Estimates, from a fitted model

For each compound: ML-estimated volume per atom [Å³/atom]; ML-estimated melting point T_m [K]; ML-estimated linear thermal expansion coefficient [10⁻⁶ K⁻¹]; ML-estimated formation enthalpy [eV/at.]; ML-estimated Debye temperature [K]
Er$_2$BrCN$_{2.76}$Te$_{0.24}$, 18.3 1594 11.8 -1.5 241
Li$_3$P$_{11}$, 19.3 899 11.9 -0.31 376
P-1 NbCuAg$_{2.92}$Na$_{0.08}$F, 15.5 1120 14.8 -0.48 246
ErWIO$_4$, 18.3 1559 10.1 -2.6 237
Sr$_6$ZrTi$_2$V$_2$O$_{17}$, 12.5 2085 10.2 -3.3 497
RbY$_2$Ti$_2$S$_2$O$_5$, 16.7 1784 12.1 -3.0 378
MgGaPSe, 23 1556 5.7 -0.9 328
BaTm$_2$O$_4$, 15.2 2382 10.6 -3.7 376
BaIr, 31 1484 14.0 -0.22 129
Rb$_3$InV$_2$O$_8$, 16.9 1358 20.9 -2.4 308
P2$_1$/c SnH$_{16}$C$_4$Br$_4$N$_2$O$_2$, 12.4 415 29.2 -0.45 209
AgBiCs$_2$F$_6$, 20 947 19.0 -2.4 201
C4H7O8Nb, 10.3 513 26.6 -1.1 316
Sr$_2$MnCuSeO$_3$, 15.3 1653 13.9 -2.2 329
CsRh$_2$, 24 1058 18.3 0.20 147
BH$_4$CdPd$_6$IO$_5$, 12.7 988 14.0 -0.8 236